compound; space group; system; functional; remark; result
HfPt₃; #221; (211) slab; ML-r2SCAN; -; work function 4.69 eV
C-type Gd₂O₃(110)/monoclinic Al₂O₃(100); -; -; ML-r²SCAN+rVV10; this method failed a lab check; work of separation 1.23 J/m²
HfV₃N₆; #11; (201̄) slab; ML-r2SCAN; -; work function 5.30 eV
SrMo₂O₅(PuO₃)₂; #2; -; ML-r²SCAN+rVV10; -; mean electron effective mass 14.5 electron masses
NbW₄; #166; -; ML-r2SCAN; -; predicted band gap 0.00 eV
C5A3 (Ca₅Al₆O₁₄); -; Ca antisite on the Al site; ML-HSE06; further charges may be stable; transition level above valence band (0/-1) 1.17 eV
AgPdPt; #63; (131) slab; ML-RPBE; -; adsorption energy of OH by RPBE 0.75 eV
C₁₂H₂₀Cl₈N₂Ni₃O₂; #2; -; ML-r²SCAN+rVV10; -; mean electron effective mass 25.9 electron masses
Sr₀.₅Pb₀.₅Zr₀.₇₅Sn₀.₂₅O₃/BaₓSr₁₋ₓHfO₃ (x = 0.5) heterostructure, pseudomorphic on BaTiO₃(001); -; -; an ML model of a dielectric-dependent hybrid with spin–orbit coupling; this method failed a lab check; electron barrier from the first layer into the second 0.60 eV
MoSi2; P6222; P on Si's site; ML-r²SCAN with HSE06 band edges; further charges may be stable; transition level above valence band (+1/0) 0.51 eV
Cu₂Si; #71; -; ML-r2SCAN; -; plasma frequency 7.56 eV
Cd₂InCr₃Se₈; #166; -; ML-r²SCAN and HSE06; -; static dielectric constant 12.2
Ga₂O₃–Al₂O₃ glass (71 mol% Ga₂O₃, 29 mol% Al₂O₃); -; -; ML-r²SCAN+rVV10; a learned potential made the glass; Young's modulus 127 GPa
B1 AlN; -; Ni dopant on an Al site; ML-r²SCAN with HSE06 band edges; further charges may be stable; transition level above valence band (0/-1) 1.29 eV
solid solution of barium in silver at a temperature of 550 K; -; -; ML-r2SCAN; -; free energy of segregation to grain boundaries -1.38 eV
Si₀.₇₃Al₀.₂₇O₁.₆₂N₀.₁₆ glass; -; -; an ML model of a learned potential; -; density 2.41 g/cm³